In place of calculations or measurements, all entries below give a machine-learned model's estimate of what the named method would yield. Some random noise has been added.

Entry for the first-neighbour pair formed by Bi occupying one Zn site and H at a site normally held by O in wurtzite ZnO: surrogate HSE06 defect-pair binding energy (all species neutral, positive for attraction) = about 1.5 eV.
As for the 1NN complex of the Co_Ge substitutional defect with interstitial C in SiGe, the pair dissociation energy (energy needed to split the neutral pair into isolated neutral defects) with surrogate HSE06 comes out at 1.9 eV.
For a defect pair in SiGe, ordered as zinc blende (the real alloy is random) with W on the Ge sublattice next to substitutional B on the Ge site, the pair binding strength (energy by which the neutral pair lies below its separate neutral constituents) expected from surrogate HSE06 is about 0.1 eV.
The short answer is that the surrogate r2SCAN dopant segregation energy (positive if the dopant prefers the semiconductor interior to every interface site) for P at a site normally held by Ge at the buried interface of In-covered Ge(111) (remark: an idealized interface) is -0.8 eV.
Our surrogate HSE06 estimate of the pair binding energy for monolayer MoTe2 containing the S_Mo substitutional defect and a single Ta adatom as nearest neighbours (remark: all defects neutral) is about 3.8 eV.
Entry for a defect pair in bixbyite Sc2O3 with a single H atom replacing O next to an interstitial Cu atom: surrogate HSE06 defect binding energy (pair and separate parts all uncharged, positive means bound) = 2.79 eV.
System: B-ended NbB2(0001) (aluminium diboride structure) coated with Rh(001), with 3.4e14 N atoms per square centimetre at the boundary (remark: this method has passed no lab check, and failed one on pairs that react); functional: surrogate r2SCAN+rVV10; relaxed work of separation: 3.6 J/m2.
For reference, the surrogate HSE06 pair dissociation energy (energy needed to split the neutral pair into isolated neutral defects) for Bi occupying one O site and one Fe atom in an interstitial position on neighbouring sites in Ga2O3 is 1.4 eV.
We consider substitutional Si on the O site adjacent to Sc occupying one Zn site in wurtzite ZnO, for which the surrogate HSE06 binding energy (cost of moving the two defects far apart, all species neutral) is 0.5 eV.
What does surrogate r2SCAN give for the interfacial segregation energy (energy at the preferred interface site, taking the semiconductor interior as zero) of substitutional Bi at the interface of Pt on Si(110) (remark: an idealized interface)? about -1.7 eV.
Entry for substitutional Sn at the junction of CaGe (CrB type) and Ge(001) (remark: an idealized interface): surrogate r2SCAN interfacial segregation energy = about -0.2 eV.
Modelling the 1NN complex of S at a site normally held by Ge with a single Ru interstitial in SiGe, ordered as zinc blende (the real alloy is random) with surrogate HSE06, one finds that the complex binding energy (sum of the two neutral formation energies minus that of the neutral pair) is about 1.37 eV.
Surrogate HSE06 predicts the binding energy (energy released when two neutral defects form a neutral pair) for Na at a site normally held by C in the first coordination shell of Mg on a host lattice site in C (Fd-3m) to be about 4.0 eV.
According to surrogate r2SCAN+rVV10, the relaxed work of separation (impurity left on the energetically preferred surface) for the interface between Co(0001) and Sr-ended SrHfO3(101) (orthorhombic perovskite structure) containing 3.0e14 P atoms per square centimetre (remark: this method failed a lab check: a work of adhesion's change between two substrates) equals about 1.50 J/m2.
Surrogate HSE06 predicts the defect binding energy (pair and separate parts all uncharged, positive means bound) for a substitutional Ca atom and Ti on a host lattice site on neighbouring sites in diamond to be 2.94 eV.
Modelling GaAs (F-43m) containing In at a site normally held by Ga and the Na interstitial as nearest neighbours with surrogate HSE06, one finds that the pair stabilization energy (energy saved by combining two neutral defects into a neutral complex) is 0.66 eV.
System: HfSi(210) (FeB structure) covered first with Zr impurities at 1.3e15 cm⁻² and then with Al3Sc(111) (remark: not checked against measurements); functional: surrogate r2SCAN; relaxed work of adhesion: 2.4 J/m².
